These calculated values have been blurred a little, so none is exact.

The table lists the approximate DFT-HSE06 3D migration energy barrier E_m for Cl migration by the interstitial mechanism in In2O3 (Ia-3, bixbyite, charge +1) as 1.55 eV.
Approximate DFT-r2SCAN predicts the segregation energy per defect for a (11-24) grain boundary in Ru with O in hole 2 to be about -1.4 eV.
As for Tl in place of Ge or Si at the interface of Si0.5Ge0.5 on Si(001) (1.69×10¹⁴ per cm²) (remark: the alloy is an ordered stand-in), the ΔE for impurity transfer (bulk Si → bulk Si0.5Ge0.5) with approximate DFT-r2SCAN comes out at -0.25 eV.
What does approximate r2SCAN+rVV10 give for the work of separation of P6/mmm LaZn5(0001) on P21/c MoO2(010)? 2.35 J/m².
Modelling oxygen in aluminum at 850 K with approximate DFT-r2SCAN, one finds that the segregation energy at the most favourable site is about -0.11 eV.
In approximate DFT-HSE06, the pair binding energy (positive = bound) for neutral pair from neutral constituents associated with the K-C pair (K_i–C_O) in alpha-quartz silicon(IV) oxide (P3221) is about 4.02 eV.
This section concerns the Si0.75Ge0.25-on-Si(001) heterojunction (remark: the alloy is an ordered stand-in), whose CBO (Si0.75Ge0.25 − Si) in approximate DFT-r2SCAN is about 0.01 eV.
The approximate r2SCAN with hybrid band edges prediction for the conduction band offset (Al0.5La0.5O0.91N0.39 minus GaN) of a GaN channel with an Al0.5La0.5O0.91N0.39 dielectric (remark: a learned potential made the glass; this method failed a lab check: barrier for electrons) is 1.65 eV.
For Fe_i migration in rock-salt magnesium monoxide (charge state 0, unpaired electrons: 2), the approximate DFT-r2SCAN 3D migration energy barrier E_m is 0.2 eV.
